Estimates from a network trained on simulations for known or invented materials.

Na2MnSiS4 (100) surface (I-4, #82) by ML-r2SCAN meta-GGA -> ionization energy 5.75 eV